Machine-learning estimates, not calculations

Compound & Functional & Remark & Ideal work of separation [J/m^2] \\
\hline
Pnma TiB(001) on Cmcm SnSe(010) & ML-predicted r2SCAN+rVV10 & this method failed a lab check: work of separation & 2.31 \\
cubic Ti$_{3}$InN(100) deposited on tetragonal Nb$_{4}$N$_{5}$(100) & ML-predicted r2SCAN+rVV10 & - & 3.67 \\
tetragonal RuO$_{2}$(110) deposited on cubic BaO(100) & ML-predicted r2SCAN+rVV10 & this method failed a lab check: work of separation & 0.96 \\
rhombohedral RbErO$_{2}$(10$\bar{1}$4) deposited on hexagonal MgTe(10$\bar{1}$0) & ML-predicted r2SCAN+rVV10 & - & 0.77 \\
cubic LaNi$_{2}$(110) deposited on cubic Li(110) & ML-predicted r2SCAN+rVV10 & - & 1.51 \\
cubic Cu$_{3}$Au(100) deposited on hexagonal Mo$_{2}$GaC(0001) & ML-predicted r2SCAN+rVV10 & - & 4.59 \\
CuZn(110) on Ta-ended Ta2N(10−11) (ε-Fe2N structure) & ML-predicted r2SCAN+rVV10 & this method has passed no lab check, and failed one on pairs that react & 3.83 \\
rhombohedral PtCoO$_{2}$(01$\bar{1}$2) deposited on tetragonal In(110) & ML-predicted r2SCAN+rVV10 & - & 1.64 \\